Rough figures, taken from calculations and perturbed at random.

System: diffusion of zinc-site tin via zinc vacancies in zincblende zinc sulfide (neutral charge state); functional: approximate DFT-r2SCAN; migration barrier (in all three dimensions): about 1.4 eV.
If approximate DFT-HSE06 is used for Ge_i diffusion in garnet YAG (2+ charge state), the resulting migration barrier (along [1 1 -1]) is 0.9 eV.
We consider Au_i diffusion in ordered zincblende SiGe (1+ charge state), for which the approximate DFT-HSE06 migration barrier (in all three dimensions) is about 0.30 eV.
Method: approximate DFT-r2SCAN; property: migration barrier (within the (0 0 1) plane); structure: Cr_i diffusion in hexagonal lanthanum oxide (3+ charge state, unpaired electrons: 3) (remark: The lowest form's or the saddle's largest moves, in the smaller cell and then in HSE06, add up to over 0.8 Å, so HSE06's value is less sure); value: 1.23 eV.
For As_i diffusion in fluorite-type calcium fluoride (1- charge state), we find the approximate DFT-HSE06 migration barrier (within the (1 1 1) plane) to be about 0.38 eV.
Using approximate DFT-r2SCAN, we find that the migration barrier (within the (0 0 1) plane) for Ca_i diffusion in bulk 2H-tungsten disulfide (2+ charge state) (remark: r2SCAN's barrier changed by -0.29 eV from the smaller supercell to the larger, so it may not be converged in the cell's size) is about 1.37 eV.
The predicted migration barrier (in all three dimensions) for B_i diffusion in 3C-silicon carbide (1+ charge state) (remark: The lowest form's or the saddle's largest moves, in the smaller cell and then in HSE06, add up to over 0.8 Å, so HSE06's value is less sure), using approximate DFT-HSE06, is 1.3 eV.
According to approximate DFT-HSE06, the migration barrier (in all three dimensions) for diffusion of gallium-site silicon via gallium vacancies in zincblende gallium phosphide (2- charge state) equals about 3.3 eV.
For W_i diffusion in zincblende zinc selenide (3+ charge state, unpaired electrons: 3), the migration barrier (in all three dimensions) expected from approximate DFT-HSE06 is 0.9 eV.
The table lists the approximate DFT-r2SCAN migration barrier (in all three dimensions) for diffusion of nitrogen-site phosphorus via nitrogen vacancies in rocksalt titanium nitride as 3.6 eV.
Question: For B_i diffusion in α-quartz germanium dioxide (1+ charge state), what is the migration barrier (in all three dimensions) in approximate DFT-HSE06? Answer: about 2.6 eV.
Approximate DFT-HSE06 predicts the migration barrier (within the (0 0 1) plane) for Ru_i diffusion in wurtzite aluminum nitride (2+ charge state) to be 3.44 eV.
If you need the migration barrier (along [1 0 0]) for K_i diffusion in polar orthorhombic hafnium oxide (1+ charge state), approximate DFT-HSE06 gives about 1.35 eV.
The value we adopt for the approximate DFT-HSE06 migration barrier (in all three dimensions) of Ti migration by the interstitial mechanism in In2O3 (Ia-3, bixbyite, charge +4) (remark: In r2SCAN a form with the displaced host atom further from the guest, or the host further rearranged, lies up to 0.2 eV below the lowest compact form) is 1.44 eV.
Approximate DFT-r2SCAN | diffusion of lanthanum-site hafnium via lanthanum vacancies in hexagonal lanthanum oxide (2- charge state) | migration barrier (within the (0 0 1) plane) | about 1.7 eV
Here the migration barrier (within the (0 0 1) plane) for He_i diffusion in tetragonal tin monoxide (neutral charge state) is given by approximate DFT-HSE06 as 0.46 eV.
Checked the approximate DFT-r2SCAN migration barrier (in all three dimensions) for Ag_i diffusion in monoclinic zirconia (2+ charge state, unpaired electrons: 1) and got 3.4 eV.
